Neural-network predictions (not simulated directly)

Formula, Symmetry, Theory, Remark, Result
Pu2RaBaI12, R-3, ML-r2SCAN+rVV10, -, ΔEf -1.48 eV atom⁻¹
GeTe(111) (Fm-3m) deposited on CdZnTe2(001) (P-4m2) [zincblende (100)], -, ML-r2SCAN+rVV10 with HSE06 band edges, -, band offset VBM(GeTe) − VBM(CdZnTe2) 0.69 eV
FeBaTeO6, P312, ML-HSE06, -, optical permittivity ε_opt 4.21
WN on InP(001), -, ML-r2SCAN with HSE06 band edges, this method failed a lab check, electron Schottky barrier 0.19 eV
CdAg2GeSe2S2, C2, ML-r²SCAN, -, high-frequency dielectric constant ε∞ (r2SCAN) 7.50
Ba3Ge2TiO9, P63mc, ML-r2SCAN+U, -, CBM effective mass 2.11 m0
In0.9375Ga0.0625As–In0.375Al0.625Sb heterointerface on a (001) GaP0.125Sb0.875 substrate, -, ML-HSE06 with spin–orbit coupling, this method failed a lab check, band offset VBM(In0.9375Ga0.0625As) − VBM(In0.375Al0.625Sb) -0.56 eV
ZnCu2SiOS3, Cm, ML-HSE06+D3, -, estimated electronic band gap 2.36 eV